Estimates, from a fitted model

# ML-estimated coefficient of thermal conductivity [W/(m K)]; ML-estimated enthalpy of formation [eV/atom]; ML-estimated Debye temperature θ_D [K]; ML-estimated Young's modulus [GPa]
In1.26Ga0.74HgS4 (indium gallium mercury sulfide), 1.22 -0.66 215 51
Ba3Ge2S7, 1.06 -1.55 221 41.6
ReC2NCl2O3, 2.65 -0.77 176 18.9
Y0.15AgBi0.85SeO, 0.54 -0.87 210 70
CoNbS4, 5.4 -0.82 309 81
Re3HSe4, 3.03 -0.30 172 50
Ba7I2F12, 1.94 -3.91 236 52
ZnI (zinc iodide), 2.59 -0.62 140 24.1
SrWSN2, 3.93 -1.09 307 107
CdBr (cadmium bromide), 1.11 -0.80 138 23.7
Ni3BiPS6, 1.62 -0.44 267 70
Eu-Ag-Cu-Bi compound EuAg0.96Cu0.04Bi, 1.26 -0.63 165 57
Bi2Te2.45Se0.55I0.006, 1.04 -0.19 161 48.7
CdSe0.98S0.02, 5.3 -0.73 182 42.7
Cu3NbS2.8Se1.2, 2.90 -0.68 280 65
triclinic MgSb2F12 (P-1), 2.26 -2.64 284 44.7